These calculated values have been blurred a little, so none is exact

approximate DFT-HSE06 run on wurtzite GaN in P63mc, Ca on Ga's site next to S on N's site finished: binding energy for neutral pair from neutral constituents (positive means attraction) = 3.05 eV
approximate DFT-HSE06 run on diamond cubic Si, Ge–P defect pair (GeSi–PSi) finished: binding energy for neutral pair from neutral constituents (positive means attraction) = -0.16 eV